Estimates, from a fitted model

SiBMo displays an ML-estimated incompressibility of 250 GPa.
Hf1.42Ni2Sn1.58 has an ML-estimated Young modulus of 176 GPa.
% Sn2SbS1.92Te0.08I3: ML-estimated bandgap = 1.08 eV
% Er2RbI7: ML-estimated volume per atom = 43 Å³ per atom
Example 2.3. orthorhombic Tm2CaO4 (#62) has an ML-estimated room-temperature thermal conductivity of 2.69 W m⁻¹ K⁻¹.
Re: ML-estimated room-temperature thermal conductivity of BeSnSb2
It's 9.5 W m⁻¹ K⁻¹.
A: Na8Ti0.96Zr0.04As4 has an ML-estimated band gap energy of 0.94 eV.
Keep in mind that the ML-estimated static dielectric constant ε(0) of GdBiO3 is 21.9.
In addition, the ML-estimated Poisson's ratio of monoclinic Ca3MgP4O14 (#14) is 0.22.
The ML-estimated enthalpy of formation from the elements of SrCs2Te2, for what it's worth, is -1.53 eV/atom.
We take the ML-estimated direct gap of ZnHfN2 to be 4.10 electron volts.
F9NbSSr3 has an ML-estimated bulk modulus of 36.6 gigapascals.